# Surrogate-model predictions for possibly hypothetical materials (not calculations)

| crystal | symmetry | method | bulk modulus (K) [GPa] |
|---|---|---|---|
| Cu6TiO8 | Cm | ML-r²SCAN | 120 |